Surrogate-model predictions

Q: What does ML-estimated HSE06 give for a single F interstitial paired with substitutional Be on the Ga site at nearest-neighbour distance in cubic GaAs?
A: The binding energy when E_F lies at mid-gap is -0.22 eV.

Task: estimate the ML-predicted HSE06 result for the 1NN complex of Pt on the C sublattice with Al on the C sublattice in C (space group Fd-3m) (remark: shallow levels aren't counted).
Answer: ε(0/-1) above the valence band maximum 2.9 eV

Q: What does surrogate HSE06 give for a single Ge atom replacing Y paired with a single Li interstitial at nearest-neighbour distance in bixbyite Y2O3?
A: The binding energy of the 0 complex is 0.76 eV.

Task: estimate the surrogate HSE06 result for the 1NN complex of Cu occupying one Mo site with P at a site normally held by S in bulk 2H-MoS2.
Answer: binding energy, neutral complex from neutral partners 1.04 eV

Q: What does estimated HSE06 give for a vacancy of Al next to interstitial Na in wurtzite AlN (remark: shallow levels aren't counted)?
A: The transition level for +1/0 relative to the VBM is 1.07 eV.

Q: What does estimated HSE06 give for the Cu_i-O_i complex in monoclinic HfO2 (space group P21/c)?
A: The binding energy (positive if they attract) (Fermi level at the host's own trapped hole's level) is -1.27 eV.

Q: What does ML-r2SCAN give for Mo substituting Cd and migrating via a Cd vacancy, q = -1 in CdTe (zinc-blende)?
A: The migration barrier is 1.5 eV.

Task: estimate the ML-predicted HSE06 result for Mo on Ga's site next to S on O's site in β-Ga2O3 (remark: shallow levels aren't counted).
Answer: transition level for +3/+2 relative to the VBM 1.38 eV

Q: What does ML-estimated r2SCAN give for interstitial Ge atoms in charge state +2 in rutile SnO2?
A: The migration energy is 0.97 eV.

Q: What does surrogate HSE06 give for F on the O site paired with Sb on the Mg site in rock-salt MgO?
A: The association energy for F_O(+1) + Sb_Mg(-1) → F_O–Sb_Mg(0) is 1.24 eV.

Task: estimate the surrogate HSE06 result for a beryllium atom at an interstitial site next to an extra, interstitial hydrogen atom in bulk 2H-WS2.
Answer: neutral binding energy 1.45 eV

Q: What does ML-estimated HSE06 give for Be on Al's site next to a vacancy of Al in corundum (Al2O3) (remark: shallow levels aren't counted)?
A: The +2/+1 ionization level above the VBM is 0.7 eV.